| Formula | Space group | Functional | Remark | Result |
|---|---|---|---|---|
| FeAlHo₄H₂O₁₀ | P31m, #157 | ML-r2SCAN + SOC | 4f levels left out | r²SCAN bandgap including SOC 1.85 eV |
| AgPdNiY | P4/m, #83 | ML-r²SCAN | - | imaginary part of the dielectric constant due to interband transitions at 1.25 eV 34.9 |